Predictions of a model fitted to DFT for possibly hypothetical materials (not simulated directly):

cubic TlP (space group Pm$\bar{3}$m, cubic) / ML-r2SCAN+rVV10 / estimated band gap: 0.0 eV
orthorhombic ScGaN$_2$ (space group Pnma, orthorhombic) / ML-r2SCAN / static dielectric constant: 22